Rough figures, taken from calculations and perturbed at random

* Si (silicon), substitutional Zn dopant adjacent to a substitutional Sb dopant (ZnSi–SbSi): approximate HSE Eb (Sb_Si¹⁺ + Zn_Si²⁻ ⇌ (Sb_Si–Zn_Si)¹⁻, energy released on pairing) 1.16 eV
* m-zirconium dioxide, Y replacing Zr adjacent to Y replacing Zr (YZr–YZr): approximate HSE (remark: the host may rearrange around Y_Zr–Y_Zr(+2); the host may rearrange around Y_Zr–Y_Zr(+1)) transition level ε(2+/1+) measured from the VBM 0.34 eV
* alpha-aluminum oxide (R-3c, rhombohedral), C replacing Al adjacent to C replacing Al (CAl–CAl): approximate HSE (remark: the host may rearrange around C_Al–C_Al(0); C_Al–C_Al(0) may not be converged) Eb (neutral defects, energy released on pairing) 4.87 eV
* cubic boron arsenide, H in an interstitial position (H_i): approximate HSE transition level ε(1+/0) measured from the VBM 1.3 eV
* ordered crystalline IGZO, migration of the Zr interstitial, 4+ charge state: approximate r²SCAN (remark: In r2SCAN a form with the displaced host atom further from the guest, or the host further rearranged, lies up to 0.9 eV below the lowest compact form) migration energy along [0 1 0] 0.95 eV
* rhombohedral perovskite LAO, Sr replacing La adjacent to Mg replacing Al (SrLa–MgAl): approximate HSE transition level ε(0/2-) measured from the VBM 0.56 eV
* 4H-SiC (P63mc), Ga on Si's site next to Si on C's site: approximate HSE (remark: Ga_Si–Si_C(+1) can rearrange into a lower defect; Ga_Si–Si_C can rearrange into a lower defect) transition level ε(1+/0) measured from the VBM 0.59 eV
* cubic scandia, O-site vacancy adjacent to Al replacing Sc (VO–AlSc): approximate HSE Eb (neutral defects, energy released on pairing) 0.02 eV
* monoclinic hafnia, Ca replacing Hf adjacent to C replacing O (CaHf–CO): approximate HSE transition level ε(0/1-) measured from the VBM 3.74 eV
* wurtzite AlN (P63mc), Li on Al's site: approximate HSE transition level ε(0/1-) measured from the VBM 1.34 eV
* alpha-quartz SiO2 (P3221), Zr on Si's site next to Zr on Si's site: approximate HSE transition level ε(0/1-) measured from the VBM 6.75 eV
* HfZrO4 (HZO) (Pc, monoclinic), Sc replacing Hf adjacent to Al replacing Zr (ScHf–AlZr), ordered alloy: approximate HSE (remark: the host may rearrange around Al_Zr–Sc_Hf(0); Al_Zr–Sc_Hf can rearrange into a lower defect) Eb (Al_Zr⁰ + Sc_Hf⁰ ⇌ (Al_Zr–Sc_Hf)⁰, energy released on pairing) 1.29 eV
* monoclinic gallium(III) oxide, Ga interstitial adjacent to C replacing O (Ga_i–C_O): approximate HSE (remark: at or just beyond a band edge in HSE06) transition level ε(1+/1-) measured down from the CBM -0.63 eV
* 2H-WSe2 (P63/mmc), N on Se's site next to P on Se's site: approximate HSE Eb (neutral defects, energy released on pairing) 0.01 eV
* CaF2 (Fm-3m), Na on Ca's site next to interstitial F: approximate HSE transition level ε(1+/0) measured from the VBM 1.4 eV
* alpha-quartz germania, S replacing O (SO): approximate HSE transition level ε(1+/0) measured from the VBM 1.71 eV
* ZnSe (zinc(II) selenide), migration of the Li interstitial, 1+ charge state: approximate HSE migration energy (Em) for three-dimensional transport 0.36 eV
* Ge (germanium), substitutional Sn dopant adjacent to a substitutional Ga dopant (SnGe–GaGe): approximate HSE Eb (neutral defects, energy released on pairing) 0.02 eV
* GaN (gallium(III) nitride), Be in an interstitial position adjacent to Fe replacing Ga (Be_i–Fe_Ga): approximate HSE Eb (Fe_Ga¹⁻ + Be_i²⁺ + e⁻ ⇌ (Fe_Ga–Be_i)⁰, energy released on pairing) 1.6 eV
* ZnTe (zinc telluride), H in an interstitial position adjacent to a Te-site vacancy (H_i–V_Te): approximate HSE (remark: v_Te–H_i can rearrange into a lower defect; v_Te can rearrange into a lower defect) Eb (V_Te⁰ + H_i¹⁺ ⇌ (V_Te–H_i)¹⁺, energy released on pairing) 2.38 eV
* zircon-type hafnium orthosilicate, La replacing Hf adjacent to B replacing Si (LaHf–BSi): approximate HSE transition level ε(1-/2-) measured down from the CBM 5.49 eV
* bixbyite indium(III) oxide, migration of the Mn interstitial, 3+ charge state, unpaired electrons: 4: approximate HSE (remark: r2SCAN's barrier changed by +0.40 eV from the smaller supercell to the larger, so it may not be converged in the cell's size) migration energy (Em) for three-dimensional transport 0.51 eV
* beta-silicon nitride, O replacing N adjacent to C replacing Si (ON–CSi): approximate HSE transition level ε(0/1-) measured from the VBM 4.06 eV
* GaAs (gallium(III) arsenide), Se replacing As adjacent to a Ga-on-As antisite defect (SeAs–GaAs): approximate HSE Eb (neutral defects, energy released on pairing) 1.5 eV
* 2H-molybdenum disulphide, Mo-site vacancy adjacent to P replacing S (VMo–PS): approximate HSE (remark: P_S–v_Mo(-3) may not be converged; P_S–v_Mo can rearrange into a lower defect) transition level ε(2-/3-) measured from the VBM 0.75 eV
* anatase (titania), Y replacing Ti adjacent to F replacing O (YTi–FO): approximate HSE transition level ε(1+/0) measured from the VBM 0.99 eV
* alpha-SnO (P4/nmm), vacancy of Sn next to a vacancy of Sn: approximate HSE (remark: the host may rearrange around v_Sn–v_Sn(-2)) Eb (V_Sn²⁻ + V_Sn²⁻ + 2 h⁺ ⇌ (V_Sn–V_Sn)²⁻, energy released on pairing) -0.21 eV
* ZnO (zinc(II) oxide), migration of the Pd interstitial, 1+ charge state, unpaired electrons: 1: approximate HSE (0 0 1) in-plane migration barrier 0.46 eV
* TiC (Fm-3m), O migration by the vacancy mechanism, rock-salt, on C's site, paired with a vacancy of C: approximate r²SCAN migration energy (Em) for three-dimensional transport 3.35 eV
* sinoite (disilicon dinitride oxide), N-site vacancy adjacent to F replacing O (VN–FO): approximate HSE (remark: F_O–v_N(0) can rearrange into a lower defect; F_O–v_N can rearrange into a lower defect; v_N can rearrange into a lower defect) Eb (F_O¹⁺ + V_N¹⁻ ⇌ (F_O–V_N)⁰, energy released on pairing) 2.38 eV
* BN (boron nitride) (F-43m, cubic), B-site vacancy adjacent to Si replacing B (VB–SiB): approximate HSE transition level ε(1+/0) measured from the VBM 1.22 eV
* InP (indium(III) phosphide), Zn replacing In adjacent to C replacing P (ZnIn–CP): approximate HSE Eb (n-type limit, EF = Ec, energy released on pairing) -0.4 eV